# Values estimated by a neural network for real and hypothetical materials

PdTeIBr in P-1, #2 by ML-r2SCAN+rVV10 → κ_L (avg., isotopically pure, 300 K, r2SCAN-BTE) 1.50 W/m·K
amorphous In79Zn17Hf4 oxide by ML-r2SCAN+rVV10 (remark: a learned potential made the glass) → Young modulus 109 GPa
TaTiLaBaO4N2 in P21, #4 by ML-HSE06 (remark: without LO-TO splitting) → top zone-centre optical mode 943 1/cm
cubic KMgF3(100)/tetragonal AlInAs2(001) [zincblende (100)] by ML-r2SCAN+rVV10 (remark: this method failed a lab check) → work of separation per unit area 0.58 J/m2
Si3Ge channel with an a-Al0.7Hf0.3O1.65 dielectric by ML-r2SCAN with hybrid band edges (remark: a learned potential made the glass; this method failed a lab check) → conduction band discontinuity (Al0.7Hf0.3O1.65 relative to Si3Ge) 1.95 eV
AgScSi2O6 in C2/c by ML-r2SCAN+rVV10 → predicted energy gap 3.41 eV
Ba3In2Si3O12 in Ia-3d by ML-r2SCANh → electronic contribution to the dielectric constant 3.24
C10H15ClCuN2O2S in P-1, #2 by ML-r2SCAN+rVV10 → average electron effective mass 22.8 m_0
Na3Cu5AuS7 in F-43m by ML-PBEsol → predicted energy gap 0.00 eV
amorphous Si50Ca50 oxide by ML-r2SCAN with HSE06's shift (remark: a learned potential made the glass; this method failed a lab check) → predicted Tauc gap 6.29 eV
AlCd2AgS4 in I-42m, #121 by ML-r2SCAN → bulk modulus K 65 GPa
Sc5Se6 in C2/m, #12, neutral Sc monovacancy (V_Sc), at the Sc-rich extreme by ML-r2SCAN → defect formation energy 1.14 eV
R3c LiNbO3(11-20) on R-3m Sb2Te2Se(0001) by ML-r2SCAN+rVV10 (remark: this method failed a lab check) → work of separation per unit area 0.26 J/m2
Li7NbO6 in R3 by ML-r2SCAN → κ_L (avg., isotopically pure, 300 K, r2SCAN-BTE) 3.7 W/m·K
amorphous indium-antimony-selenium (3 at.% In, 11 at.% Sb and 86 at.% Se) by ML-r2SCAN with HSE06's shift (remark: a learned potential made the glass; this method failed a lab check) → predicted Tauc gap 1.27 eV
P-4m2 Ga2AsP(112) [zincblende (110)] on R-3m BaGeF6(10-10) by ML-r2SCAN+rVV10 with HSE06 band edges → E_v(Ga2AsP) - E_v(BaGeF6) 5.92 eV
α-Ti3SiC2(0001) contact to rhombohedral Ba2NF(10-14) by ML-r2SCAN+rVV10 with HSE06 band edges (remark: this method failed a lab check) → n-type Schottky barrier height 0.13 eV
W5Ti5Zr10N19 in P4/m, #83 by ML-r2SCAN → shear modulus G 164 GPa
tetragonal BiOCl(001)/orthorhombic CaCl2(010) by ML-r2SCAN+rVV10 with HSE06 band edges → E_v(BiOCl) - E_v(CaCl2) -0.04 eV
Cu(001) on a LiYF4(112) substrate by ML-r2SCAN+rVV10 with HSE06 band edges → n-type Schottky barrier height 3.97 eV
Ga2MnLiBa2H8 in P21/m, #11 by ML-r2SCAN → bulk modulus K 36.1 GPa
CsBa4Ti5 in Cmcm by ML-r2SCAN+rVV10 → formation energy from the elements 0.20 eV atom⁻¹
In0.375Ga0.625As0.875Sb0.125/GaAs heterojunction grown on In0.75Ga0.25P(001) by ML-HSE06 + SOC (remark: this method failed a lab check) → E_c(GaAs) - E_c(In0.375Ga0.625As0.875Sb0.125) 0.24 eV
Mn4SiO8 in C2/m, #12 by ML-r2SCAN+U → average electron effective mass 2.67 m_0
a-Al23.8Ta8.4Y4.4O63.4 by ML-r2SCAN+rVV10 (remark: a learned potential made the glass) → mass density 5.01 g/cm3
a-Pb17.6Zr12.2Ti9.4O60.8 by ML-r2SCAN+rVV10 (remark: a learned potential made the glass) → mass density 6.53 g/cm3
Al2Hf in P63/mmc, #194, Al and Hf on each other's sites, charge: 0 by ML-r2SCAN → defect formation energy E_form of a closely spaced antisite pair 2.84 eV
amorphous germanium-arsenic-antimony-tellurium-sulfur (19 at.% Ge, 14 at.% As, 21 at.% Sb, 21 at.% Te and 25 at.% S) by an ML model of a learned potential → mass density 4.75 g/cm3
NiCuKF6 in P4/nmm, #129, (1 0 1) face by ML-r2SCAN+U → surface energy γ 0.61 J/m2
amorphous germanium-tellurium-selenium (33 at.% Ge, 54 at.% Te and 13 at.% Se) by ML-r2SCAN+rVV10 (remark: a learned potential made the glass) → mass density 5.20 g/cm3
amorphous Ge42Si15As8Se35 by ML-r2SCAN+rVV10 (remark: a learned potential made the glass) → mass density 4.45 g/cm3
Cd(0001) on a VB(111) substrate by ML-r2SCAN+rVV10 (remark: this method failed a lab check) → interface separation energy 1.92 J/m2